At the ML-r²SCAN level, Li<sub>3</sub>ScU<sub>2</sub>N<sub>6</sub> (#12) shows an effective hole mass of 1.48 mₑ.
At the ML-r²SCAN level, YMg<sub>6</sub>Ti<sub>2</sub>PO<sub>14</sub> (#2) shows an effective hole mass of 7.6 mₑ.
At the ML-r2SCAN+rVV10 level, CsKCdS2 (C2/m) shows an effective hole mass of 2.62 mₑ.
At the ML-r²SCAN level, CsHAsO<sub>3</sub>F (#2) shows an effective hole mass of 17.5 mₑ.
According to ML-r2SCAN+rVV10, UAg$_2$Ba$_2$S$_5$ (No. 12) has an effective hole mass of 2.14 mₑ.
According to ML-r²SCAN, Rb<sub>2</sub>Ti<sub>2</sub>Cl<sub>2</sub>O<sub>9</sub> (#2) has an effective hole mass of 6.5 mₑ.
At the ML-r2SCAN+rVV10 level, KNpSe<sub>2</sub> (#166) shows an effective hole mass of 0.83 mₑ.
At the ML-r2SCAN+rVV10 level, C<sub>5</sub>H<sub>7</sub>P<sub>3</sub> (#19) shows an effective hole mass of 4.6 mₑ.
According to ML-r2SCAN+rVV10, RbTl<sub>2</sub>GaBr<sub>4</sub> (#14) has an effective hole mass of 0.90 mₑ.
At the ML-r2SCAN+rVV10 level, Rb<sub>9</sub>Ta<sub>3</sub>Ge<sub>6</sub>Te<sub>3</sub>Se<sub>17</sub> (#160) shows an effective hole mass of 3.5 mₑ.
At the ML-r²SCAN level, KLi<sub>2</sub>AlCuSn<sub>2</sub>Te<sub>6</sub> (#2) shows an effective hole mass of 1.12 mₑ.
At the ML-r2SCAN+U level, BiCrGeO<sub>5</sub> (#42) shows an effective hole mass of 4.2 mₑ.